A machine-learned model estimated all of the following values to approximate the stated functional; they are not calculations or measurements. Some random noise has been added.

Checked the ML-estimated HSE06 pair binding strength (energy by which the neutral pair lies below its separate neutral constituents) for an extra Mn atom between lattice sites directly beside one Ti atom in an interstitial position in Si and got 1.2 eV.
When one Au atom in an interstitial position where amorphous Si0.6Ca0.4O1.16N0.29 meets SiGe(001) (remark: an idealized interface; a learned potential made the glass) is treated with ML-estimated r2SCAN, the dopant segregation energy is -1.4 eV.
In the ML-estimated HSE06 description of substitutional Sc on the Si site adjacent to Co occupying one Si site in Si, the pairing energy (isolated neutral defects minus neutral pair, positive if bound) is 1.95 eV.
Q: What is the ML-estimated HSE06 neutral-pair binding energy for a complex of substitutional Mg and a monovacancy at nearest-neighbour separation in Ge? A: 1.9 eV.
The pair binding energy (energy of the isolated neutral defects minus that of the neutral pair) for a single Cl atom replacing O and Sb occupying one O site in adjacent positions in the monoclinic ZrO2 lattice, according to ML-estimated HSE06, is about 2.5 eV.
We consider HfGe2 on Si(001) with interstitial Mo at the interface (remark: an idealized interface), for which the ML-estimated r2SCAN bulk-to-interface transfer energy (dopant energy at the best interface site minus that in the semiconductor) is -1.4 eV.
In the ML-estimated r2SCAN+rVV10 description of RuAl(110) bonded to rock salt-type TiC(001) with H at 0.58 monolayer coverage in between (remark: this method has passed no lab check, and failed one on pairs that react), the impurity-modified work of separation is 1.4 J/m2.
Within ML-estimated HSE06, the pair dissociation energy (energy needed to split the neutral pair into isolated neutral defects) for the nearest-neighbour pair of one Y atom in place of a host Ge atom and the Sr_Si substitutional defect in SiGe comes to 2.7 eV.
